Predictions of a model fitted to DFT (not simulated directly).

ML-r²SCAN predicts that Nb14AlB (P4/mmm, tetragonal) has a states at Fermi level of 1.1 per eV per atom.